R3m NiS(10-11) on P63mc ZnO(11-20); ML-r2SCAN+rVV10 with HSE06 band edges (remark: this method failed a lab check); electron injection barrier 0.52 eV
Hf3O7 (P2_1/c); ML-r2SCAN+rVV10; predicted Eg 3.72 eV
Zr (P6_3/mmc), dilute limit of Si doping; ML-r²SCAN; solution enthalpy referenced to the pure solute element -0.98 eV
GeAsS (P21); ML-rev-vdW-DF2; formation energy per atom -0.16 eV atom⁻¹
W2Cr2O9 (C2/c); ML-DD-RSH-CAM with spin-orbit coupling; predicted Eg 3.71 eV
TaScSr2S6 (P2_1/c); ML-r²SCAN; shear modulus G 40.0 GPa
In2Si2Sb2Te2W3Se14 (Pc); ML-r2SCAN+rVV10; bulk elastic modulus 28.5 GPa
BiPtSbO6 (P2); ML-r²SCAN; effective mass of holes 2.02 m₀
MgSO4 (I-4); ML-r2SCAN+rVV10, quasi-harmonic to first order; average linear CTE at 300 K (r2SCAN) 11.0 ×10⁻⁶ K⁻¹
ReHgF6 (P3_112), (0001) facet; ML-r2SCAN+rVV10; ionization potential 7.05 eV
In0.375Ga0.625As0.8125Sb0.1875/In0.875Al0.125P on InP(001); ML-HSE06 + spin-orbit coupling (remark: this method failed a lab check); conduction band offset (In0.875Al0.125P relative to In0.375Ga0.625As0.8125Sb0.1875) 0.40 eV
largely disordered BeTa electrode on a-ZrO2, with 4.5 O/nm² at the interface; ML-r²SCAN (remark: a learned potential made the glass; this method failed a lab check); metal gate effective work function 3.71 eV
amorphous Si8As7S85; ML-HSE (remark: a learned potential made the glass); predicted Eg (without band tails) 3.23 eV
RaPbI2F2 (P4mm); ML-r²SCAN; r2SCAN electronic dielectric constant 4.37
PbCa2F6 (P-6), at 300 kelvin; ML-r²SCAN; isotopically pure κph 1.82 W/(m·K)
P63/mmc InGaO3(11-20) on Fd-3m Ge(111); ML-r2SCAN+rVV10 with HSE06 band edges; valence band offset (InGaO3 relative to Ge) -3.17 eV